# Properties predicted by machine learning for materials that may not exist (not calculations)

Q: What does ML-r2SCAN+rVV10 give for Na₂CdTeS (P3m1)?
A: The m_e* is 0.193 m₀.

Q: What does ML-r2SCAN meta-GGA give for Sr₉CaBi₂O₁₅ (P1)?
A: The m_e* is 0.66 m₀.

Task: estimate the ML-r2SCAN+rVV10 result for C₁₆H₁₉N₂Sb (P1̄).
Answer: m_e* 4.6 m₀

Task: estimate the ML-r2SCAN+rVV10 result for Rb₂CeSb₂Se₆ (C2/m).
Answer: m_e* 37 m₀

Q: What does ML-r2SCAN meta-GGA give for RbNpO₂(CO₃) (Pmn2₁)?
A: The m_e* is 21.6 m₀.

Q: What does ML-r2SCAN meta-GGA give for BiLuV₂O₈ (I4̄m2)?
A: The m_e* is 1.55 m₀.

Task: estimate the ML-r2SCAN+rVV10 result for HgBe₃O₄ (I4̄2m).
Answer: m_e* 0.41 m₀

Task: estimate the ML-r2SCAN meta-GGA result for KZn₄ScO₆ (R3̄m).
Answer: m_e* 0.35 m₀